Machine-learning estimates, not calculations

Crystal, Symmetry, System, Method, Result
m-HfO2, -, Nb replacing Hf next to C replacing Hf (Nb(Hf)–C(Hf)), ML-HSE06, binding energy (positive if they attract) (C_Hf(-4) + Nb_Hf(-1) → C_Hf–Nb_Hf(-5)) 0.03 eV
diamond cubic Si, -, La substitutional next to an Al substitutional (La(Si)–Al(Si)), ML-predicted HSE06, binding energy (positive if they attract) (Al_Si(-1) + La_Si(+2) + h⁺ → Al_Si–La_Si(+2)) 1.5 eV
diamond-cubic Ge, Fd-3m, Ag on Ge's site next to Ru on Ge's site, estimated HSE06, binding energy (positive if they attract) (Ag_Ge(-1) + Ru_Ge(+1) → Ag_Ge–Ru_Ge(0)) 1.5 eV
β-Si3N4, P6_3/m, Hf replacing Si next to As replacing Si (Hf(Si)–As(Si)), ML-estimated HSE06, binding energy (positive if they attract) (As_Si(+1) + Hf_Si(0) → As_Si–Hf_Si(+1)) 0.14 eV
3C-SiC, F-43m, Zr replacing C next to I replacing C (Zr(C)–I(C)), estimated HSE06, binding energy (positive if they attract) (I_C(+3) + Zr_C(+1) → I_C–Zr_C(+4)) -0.58 eV
wurtzite AlN, -, Mn at an interstitial site next to As replacing N (Mn(i)–As(N)), estimated HSE06, binding energy (positive if they attract) (As_N(0) + Mn_i(+1) → As_N–Mn_i(+1)) 0.54 eV
zinc-blende GaAs, F-43m, Cu on Ga's site next to Sc on Ga's site, estimated HSE06, binding energy (positive if they attract) (Cu_Ga(-1) + Sc_Ga(0) → Cu_Ga–Sc_Ga(-1)) 0.05 eV
c-In2O3, -, Mo replacing In next to As replacing In (Mo(In)–As(In)), ML-HSE06, binding energy (positive if they attract) (As_In(+2) + Mo_In(+2) → As_In–Mo_In(+4)) -0.92 eV
zinc-blende CdTe, F-43m, Cu at an interstitial site next to Na replacing Cd (Cu(i)–Na(Cd)), ML-predicted HSE06, binding energy (positive if they attract) (between neutral defects) 2 eV
sinoite (Si2N2O), -, oxygen–nitrogen divacancy (V(O)–V(N)), ML-HSE06, binding energy (positive if they attract) (between neutral defects) 0.64 eV
rutile GeO2, P42/mnm, B on Ge's site next to interstitial F, estimated HSE06, binding energy (positive if they attract) (B_Ge(0) + F_i(+1) → B_Ge–F_i(+1)) 1.54 eV
zinc-blende AlAs, F-43m, F at an interstitial site next to K replacing Al (F(i)–K(Al)), ML-predicted HSE06, binding energy (positive if they attract) (K_Al(-2) + F_i(-1) → K_Al–F_i(-3)) -0.2 eV
monoclinic indium gallium zinc oxide InGaZnO4, P2/m, "Ge replacing Zn next to Be replacing Zn (Ge(Zn)–Be(Zn)), ordered alloy structure", surrogate HSE06, binding energy (positive if they attract) (Fermi level at the conduction band's bottom) 0.09 eV
alpha-Al2O3, R-3c, Ni at an interstitial site next to Si replacing Al (Ni(i)–Si(Al)), ML-HSE06, binding energy (positive if they attract) (between neutral defects) 1.39 eV
monoclinic hafnium zirconium oxide HfZrO4, Pc, "Mg replacing Hf next to Cu replacing Zr (Mg(Hf)–Cu(Zr)), ordered alloy structure", ML-HSE06, binding energy (positive if they attract) (Cu_Zr(-1) + Mg_Hf(0) → Cu_Zr–Mg_Hf(-1)) 1.37 eV
zinc-blende GaP, F-43m, Ga monovacancy next to Be replacing Ga (V(Ga)–Be(Ga)), ML-HSE06, binding energy (positive if they attract) (Fermi level at mid-gap) -0.44 eV